Neural-network predictions for possibly hypothetical materials (not first-principles results).

ML-DFT (r2SCAN) run on Ca3Rh(CN)3 (P63/m), (10-10) surface finished: ionization energy = 2.89 eV